* orthorhombic Ca4GaN (Cmcm): ML-r²SCAN+rVV10 estimated E_gap 0.00 eV
* trigonal Sr5Nb4O15 (0001) (P-3c1): ML-r²SCAN+rVV10 ionization potential (IP) 5.58 eV